Surrogate-model predictions

Formula, Symmetry, Case, Theory, Remark, Result
monoclinic HfO2, P21/c, complex of one S atom in place of a host O atom and Cu occupying one Hf site at nearest-neighbour separation, ML-HSE06, -, charge-conserving binding energy for Cu_Hf(-1) + S_O(+4) → Cu_Hf–S_O(+3) 4.6 eV
4H-SiC, P63mc, S occupying one Si site and As occupying one Si site side by side, ML-predicted HSE06, shallow levels aren't counted, transition level above valence band (+3/+2) 1.26 eV
SiGe, F-43m, "migration of interstitial Re, ordered zinc-blende, charge +2", ML-predicted HSE06, -, migration energy 1.5 eV
diamond cubic Si, Fd-3m, nearest-neighbour pair of Se on the Si sublattice and substitutional Sc on the Si site, estimated HSE06, -, stabilization energy of the pair in Sc_Si(-1) + Se_Si(+1) → Sc_Si–Se_Si(0) 1.38 eV
tetragonal SrTiO3, I4/mcm, tantalum replacing a titanium atom beside molybdenum at a strontium site, ML-estimated HSE06, -, fixed-charge binding energy (q = 0) 0.11 eV
alpha-quartz SiO2, -, N on O's site next to Te on O's site, surrogate HSE06, shallow levels aren't counted, (+1/0) level measured from the valence band maximum 3.2 eV
wurtzite GaN, -, Ba_Ga-Nb_Ga complex, ML-estimated HSE06, -, binding energy (positive if they attract) (between neutral defects) 2.45 eV
monoclinic ZrO2, P21/c, B_Zr-V_Zr complex, surrogate HSE06, -, binding energy (positive if they attract) (between neutral defects) 1.16 eV
HfZrO4, Pc, "nearest-neighbour pair of the As_Zr substitutional defect and a vacancy on the Hf sublattice, an ordered alloy", ML-estimated HSE06, -, fixed-charge binding energy for As_Zr(-1) + v_Hf(-4) → As_Zr–v_Hf(-5) 0.02 eV
rutile TiO2, -, nearest-neighbor pair of a zirconium atom occupying a titanium site and substitutional gallium on the titanium sublattice, surrogate HSE06, -, "binding energy, neutral complex from neutral partners 0 eV"
θ-Al2O3, -, Sc in interstitial configuration in the +3 charge state, ML-r2SCAN, -, diffusion barrier 1.07 eV
zinc-blende CdTe, -, Be_Cd-C_i complex, ML-predicted HSE06, -, complex binding energy with E_F at mid-gap 0.5 eV
beta-Ga2O3, C2/m, one Ta atom in place of a host Ga atom with the H_i defect as its nearest neighbour, ML-predicted HSE06, -, pair binding energy (Ta_Ga(0) + H_i(+1) → Ta_Ga–H_i(+1)) 0.14 eV
zinc-blende InP, -, B on In's site next to a vacancy of In, surrogate HSE06, shallow levels aren't counted, (-2/-3) level measured from the valence band maximum 1.06 eV
wurtzite ZnO, -, In_Zn-P_Zn complex, surrogate HSE06, -, binding energy with pair and constituents neutral -0.25 eV
BN, P63/mmc, "interstitial Ru with charge +2, hexagonal", estimated HSE06, -, migration barrier 0.78 eV
zinc-blende ZnTe, -, He interstitial carrying total charge 0, estimated r2SCAN, -, migration barrier 0.67 eV
InGaZnO4, P2/m, "nearest-neighbor pair of Sn at a Ga site and a Ge atom occupying a Zn site, an ordered alloy", ML-predicted HSE06, -, association energy for Ge_Zn(+2) + Sn_Ga(+1) → Ge_Zn–Sn_Ga(+3) -0.7 eV